Estimated by a model fitted to DFT

Fm-3m MgSe(100) on C2/c Ta2O5(110) by estimated r²SCAN+rVV10 → work of separation W_sep 0.8 J/m^2